Machine-learning estimates (not simulated directly):

Within ML-r2SCAN, a (001)-oriented surface of Sr₂Ga₂S₅ in #61 is found to have an ionization energy of 5.1 eV.
A (101)-oriented surface of K₃HBrCl in #11 was studied in ML-r²SCAN+rVV10, where its ionization energy equals 4.4 eV.
A (100)-oriented surface of Cu₃TiO₄ in #10 was studied in ML-r²SCAN+U+rVV10, where its ionization energy equals 5.4 eV.
A (110)-oriented surface of As₂TeS₂ in #15 was studied in ML-r2SCAN, where its ionization energy equals 5.5 eV.
A (001)-oriented surface of Ga₂SbOCl₇ in #11 was studied in ML-r2SCAN, where its ionization energy equals 7.9 eV.
A (100)-oriented surface of Na₂Si₃P₃ in #12 was studied in ML-r²SCAN+rVV10, where its ionization energy equals 3.5 eV.
A (121)-oriented surface of CaHgSi₂P₄ in #82 was studied in ML-r2SCAN, where its ionization energy equals 5.1 eV.
A (101)-oriented surface of SrAl₂H₈ in #128 was studied in ML-r2SCAN, where its ionization energy equals 6.2 eV.
The (001) surface of Bi2MnAcO6 in P-1 was studied in ML-r2SCAN, where its ionization energy equals 4.0 eV.
Within ML-r²SCAN+rVV10, a (102)-oriented surface of Ge₂Te₂S₉ in #131 is found to have an ionization energy of 5.7 eV.
Within ML-r2SCAN, a (100)-oriented surface of Nb₂Ir₂GaSb in #122 is found to have an ionization energy of 4.2 eV.
A (0001)-oriented surface of Sn₂CaCl₆ in #162 was studied in ML-r²SCAN+rVV10, where its ionization energy equals 6.9 eV.
Within ML-r²SCAN+rVV10, a (211)-oriented surface of BaCaCl₄F₁₆ in #89 is found to have an ionization energy of 8.1 eV.
The (11-1) surface of Mg5Si2N6 in C2/m was studied in ML-r2SCAN, where its ionization energy equals 3.9 eV.
A (100)-oriented surface of Mg₃B₂N₄ in #199 was studied in ML-r2SCAN, where its ionization energy equals 4.3 eV.
The (0001) surface of S4O9 in R-3 was studied in ML-r²SCAN+rVV10, where its ionization energy equals 7.7 eV.
Within ML-r²SCAN+rVV10, a (0001)-oriented surface of FGeTe₃ in #148 is found to have an ionization energy of 5.3 eV.
Within ML-r2SCAN, the (110) surface of CuMgRhF6 in P42nm is found to have an ionization energy of 5.7 eV.
A (001)-oriented surface of LiP₃H₂ in #14 was studied in ML-r2SCAN, where its ionization energy equals 5.1 eV.
The (010) surface of Ga4ZnS7 in Pc was studied in ML-r2SCAN, where its ionization energy equals 6.4 eV.
Within ML-r²SCAN+rVV10, a (101̄)-oriented surface of Sr₂HfSi₂B₄SO₁₃ in #1 is found to have an ionization energy of 6.0 eV.
Within ML-r2SCAN, a (11̄0)-oriented surface of Ca₈Ti₃Sb₂O₁₇ in #1 is found to have an ionization energy of 4.3 eV.
Within ML-r2SCAN, the (001) surface of Bi25VO40 in C2 is found to have an ionization energy of 5.2 eV.
A (0001)-oriented surface of Cs₂SiCl₆ in #164 was studied in ML-r2SCAN, where its ionization energy equals 6.7 eV.
Within ML-r²SCAN+rVV10, a (111)-oriented surface of ordered ZnSe₀.₇₅S₂.₂₅ in #85 is found to have an ionization energy of 5.7 eV.
Within ML-r2SCAN, the (120) surface of Si2BP in Pna21 is found to have an ionization energy of 5.0 eV.
A (101)-oriented surface of C₈H₁₀ClN₃O₂ in #2 was studied in ML-r2SCAN, where its ionization energy equals 5.9 eV.
Within ML-r²SCAN+rVV10, a (112)-oriented surface of In₃As₂P in #119 is found to have an ionization energy of 5.2 eV.
Within ML-r2SCAN, a (011̄2)-oriented surface of LiBa₃TaO₆ in #167 is found to have an ionization energy of 3.2 eV.
Within ML-r2SCAN, a (001)-oriented surface of LaSmTa₂O₈ in #4 (remark: 4f levels left out) is found to have an ionization energy of 6.7 eV.
A (001)-oriented surface of WTe₃O₁₂ in #2 was studied in ML-r2SCAN, where its ionization energy equals 7.5 eV.
A (112̄4)-oriented surface of Mg₃Sr₂Te₆ in #151 was studied in ML-r²SCAN+rVV10, where its ionization energy equals 4.9 eV.